Mg3Pd2Na (Cmmm)
functional: ML-r2SCAN meta-GGA
ratio of bulk modulus to shear modulus: 2.6

AgCaF6Sc (P4_2nm)
functional: ML-r2SCAN meta-GGA
ratio of bulk modulus to shear modulus: 4.1

Au2Ba3Ga4 (C2/m)
functional: ML-r2SCAN meta-GGA
ratio of bulk modulus to shear modulus: 2.4

LaS6Sc4 (C2/m)
functional: ML-r2SCAN meta-GGA
ratio of bulk modulus to shear modulus: 1.7

LaPd4Zn (P6/mmm)
functional: ML-r2SCAN meta-GGA
ratio of bulk modulus to shear modulus: 3.1

Mg2PdAgIn4 (R3m)
functional: ML-r2SCAN meta-GGA
ratio of bulk modulus to shear modulus: 3.2

In2Sn2S3 (C2/c)
functional: ML-r2SCAN+rVV10
ratio of bulk modulus to shear modulus: 1.7

Mn3BiN (Pm-3m)
functional: ML-r2SCAN meta-GGA
ratio of bulk modulus to shear modulus: 1.7

Gd2LiO6Os (P2_1/c)
functional: ML-r2SCAN meta-GGA
ratio of bulk modulus to shear modulus: 2.0

Mg5Rh5Ta2V3 (P4_1)
functional: ML-r2SCAN meta-GGA
ratio of bulk modulus to shear modulus: 2.0

Ga2Co6Si5Ni5Ge7 (P-6m2)
functional: ML-r2SCAN meta-GGA
ratio of bulk modulus to shear modulus: 2.2

natisite-type GeLi2O5Ti
functional: ML-r2SCAN meta-GGA
ratio of bulk modulus to shear modulus: 1.8

Ba2Ga3Sn (Fmmm)
functional: ML-r2SCAN meta-GGA
ratio of bulk modulus to shear modulus: 1.24

LuMgPd2 (P4/mmm)
functional: ML-r2SCAN meta-GGA
ratio of bulk modulus to shear modulus: 2.9

As6Hf9O11Sr (Cmc2_1)
functional: ML-r2SCAN meta-GGA
ratio of bulk modulus to shear modulus: 2.2

Au3Mo16Nb2Ru3 (R3m)
functional: ML-r2SCAN meta-GGA
ratio of bulk modulus to shear modulus: 2.5

Ac6CrLa2O15 (P-1)
functional: ML-r2SCAN meta-GGA
ratio of bulk modulus to shear modulus: 2.5

As3In2Se6 (R32)
functional: ML-r2SCAN+rVV10
ratio of bulk modulus to shear modulus: 2.9

Br12Cl13PbRb26 (C2)
functional: ML-r2SCAN+rVV10
ratio of bulk modulus to shear modulus: 2.0

Ru2Si2Sr2Tc (C2/m)
functional: ML-r2SCAN meta-GGA
ratio of bulk modulus to shear modulus: 1.7

Ag2Er7Se2 (Imm2)
functional: ML-r2SCAN meta-GGA
ratio of bulk modulus to shear modulus: 2.0

Au4Mg2NiZn3 (P-4m2)
functional: ML-r2SCAN meta-GGA
ratio of bulk modulus to shear modulus: 4.6

Mn3O6W (R-3)
functional: ML-r2SCAN+U
ratio of bulk modulus to shear modulus: 2.8

EuH3Na (P4/mbm)
functional: ML-r2SCAN meta-GGA
ratio of bulk modulus to shear modulus: 1.3